Neural-network predictions

At the ML-r2SCAN meta-GGA level, the Ba-Rh-In compound BaRh₂In₉ [Cmmm, orthorhombic] shows a phonon-limited resistivity at 300 K of 29.1 μΩ cm.
According to ML-HSE06 hybrid DFT, La replacing Ba (LaBa) in Ba₃Sr₄O₇ (barium strontium oxide) [Immm, orthorhombic] (remark: further charges may be stable) has a transition level above valence band (+1/0) of 3.90 eV.
At the ML-r²SCAN+rVV10 level, amorphous Al67La33 oxide (remark: a learned potential made the glass) shows a formation energy of -3.43 eV/atom.
According to ML-r2SCAN meta-GGA, ZrBe8Nb2GaPd2 [P-62m] has a predicted band gap of 0.00 eV.
At the ML-r2SCAN meta-GGA level, amorphous Co-Ni-Ta-Ba (16 at.% Ni, 14 at.% Ta and 5 at.% Ba, balance Co) (remark: a learned potential made the glass) shows a formation energy of 0.09 eV/atom.
According to ML-r2SCAN meta-GGA, a crystalline Ta₃ZrN₄ gate electrode on Al₂O₃ (remark: a learned potential made the glass) has a unrelaxed work of separation of 1.02 J/m².
According to ML-HSE06 hybrid DFT, LiBa3TcO6 [C2/c] has a predicted band gap of 1.52 eV.
At the ML-r2SCAN meta-GGA level, SrHfN₂ (strontium hafnium nitride) [R3̄m, rhombohedral] (remark: without LO-TO splitting) shows a highest zone-center phonon frequency of 599 cm-1.
According to ML-HSE06 hybrid DFT, the (121) surface of NaErCl4 [P2/c] (from the bulk band edges) (remark: 4f levels left out) has an ionization energy of 8.82 eV.
According to ML-HSE06+SOC, the junction between In₀.₂₅Ga₀.₇₅As and In₀.₈₁₂₅Ga₀.₁₈₇₅P, (001) orientation, at the in-plane lattice constant of GaSb (remark: this method failed a lab check) has an electron barrier from the first layer into the second of 0.37 eV.
According to ML-r²SCAN+rVV10, monolayer Bi2Se3 on NiSi2(110) has a unrelaxed work of separation of 0.42 J/m².
At the ML-r²SCAN+rVV10 with HSE06 band edges level, the AlGa₃N₄(010) [wurtzite (11-20)]/Rh(111) heterointerface shows a valence offset (film less substrate) of -0.70 eV.